None of the values below was calculated or measured; each is a machine-learned estimate of what the named method would yield. Some random noise has been added.

Within the ML-predicted r²SCAN+rVV10 approximation, the separation energy per unit area (after relaxation, impurity kept on the side that minimizes the energy) for Ag(001) on HfGeO₄(001) (scheelite structure) with O at an areal density of 8.5 nm^-2 between them (remark: this method failed a lab check: a work of adhesion's change between two substrates) takes the value 0.44 J m⁻².
For Sn(100) in contact with Li₂O(111) (antifluorite structure) across an interface containing 6.8 atoms of C per square nanometre (remark: not checked against measurements), the relaxed work of separation at the ML-predicted r2SCAN level of theory is 0.3 J m⁻².
Our ML-predicted r²SCAN+rVV10 estimate of the work of separation after relaxation for the Co(0001)/MoSi₂(001) (molybdenum disilicide structure) stack with C at a dose of 6.5e14 cm^-2 between the layers (remark: this method has passed no lab check, and failed one on pairs that react) is 3.5 J m⁻².
Next is In(101) bonded to VSi-terminated V₃Si(001) (A15 structure) with 12.8 atoms/nm² of Cl in between (remark: this method has passed no lab check, and failed one on pairs that react), where ML-predicted r²SCAN+rVV10 puts the interfacial work of separation at about 1.45 J m⁻².
Entry for the Tl(0001)-on-TaN(110) (rock salt structure) interface carrying 7.3e14 atoms/cm² of N (remark: this method has passed no lab check, and failed one on pairs that react): ML-predicted r²SCAN+rVV10 relaxed separation energy per unit area = 0.56 J m⁻².
ML-predicted r2SCAN | the Ru(0001)/Ga-terminated Ti₂GaC(0001) (211 MAX structure) junction incorporating 0.56 ML of Cl (remark: not checked against measurements) | relaxed separation work (lower of the values for leaving the impurity on the film or on the substrate) | 0.46 J m⁻²
The ML-predicted r²SCAN+rVV10 work of separation (relaxed, with the impurity staying on whichever surface gives the lower energy) for Pt₃Sn(111) on MgF₂(101) (rutile structure) with Mg at an areal density of 3.0 nm^-2 between them (remark: this method failed a lab check: a work of adhesion's change between two substrates) is 1.16 J m⁻².
Q: What is the ML-predicted r²SCAN+rVV10 separation energy per unit area (after relaxation, impurity kept on the side that minimizes the energy) for Os(0001) deposited over H at 8.2 atoms per nm² on MoN(0001) (δ-MoN structure) (remark: this method has passed no lab check, and failed one on pairs that react)? A: 2.49 J m⁻².
The value we adopt for the ML-predicted r2SCAN interfacial work of separation of the Ir(001)-on-TiO₂(100) (rutile structure) interface carrying a sheet density of 1.1e15 Cl atoms per cm² (remark: not checked against measurements) is about 0.2 J m⁻².
Based on ML-predicted r2SCAN, the work of separation after relaxation for the Ga(010)/TiSi(001) (FeB structure) interface with B impurities at 1.1e15 cm⁻² (remark: not checked against measurements) is estimated at 1.6 J m⁻².
In the case of the Al(111)-on-TiSi₂(010) (C49 structure) interface carrying an amount of Cl equivalent to 1/3 ML (remark: not checked against measurements), the relaxed separation work (lower of the values for leaving the impurity on the film or on the substrate) from ML-predicted r2SCAN is 0.5 J m⁻².
In the ML-predicted r²SCAN+rVV10 description of B-terminated Ta₂B(001) (CuAl2 structure) covered first with S at an areal density of 14.2 nm^-2 and then with La(111) (remark: this method has passed no lab check, and failed one on pairs that react), the relaxed separation energy per unit area is 0.4 J m⁻².
Within the ML-predicted r²SCAN+rVV10 approximation, the work of adhesion (energy per area to part the interface into relaxed surfaces, leaving the impurity where the energy is lower) for Pb(111) on V-terminated V₂AlC(0001) (211 MAX structure) with 3.2 S atoms per square nanometre trapped beneath the film (remark: this method has passed no lab check, and failed one on pairs that react) takes the value about 1.2 J m⁻².
ML-predicted r²SCAN+rVV10 puts the work of adhesion (energy per area to part the interface into relaxed surfaces, leaving the impurity where the energy is lower) for the Pd(111)/MoC(101̄0) (tungsten carbide structure) junction incorporating N at a coverage of 1/3 ML (remark: this method has passed no lab check, and failed one on pairs that react) at about 3.3 J m⁻².
[ML-predicted r²SCAN+rVV10] The work of adhesion (energy per area to part the interface into relaxed surfaces, leaving the impurity where the energy is lower) for the Sb(0001)/Al₂O₃(100) (β-gallia structure) interface after the addition of 6.1e14 C atoms per square centimetre (remark: this method failed a lab check: a work of adhesion's change between two substrates) is 0.53 J m⁻².
